Surrogate-model predictions

Compound  Space group  System  Functional  Remark  Result
diamond cubic Si  Fd-3m  complex of an extra, interstitial Fe atom and interstitial Na  ML-predicted HSE06  -  neutral complex dissociation energy 0.15 eV
molybdenite (MoS2)  P63/mmc  Ca substituting for Mo as a nearest neighbour of W substituting for Mo  surrogate HSE06  shallow levels aren't counted  ε(0/-1) above the valence band maximum 0.23 eV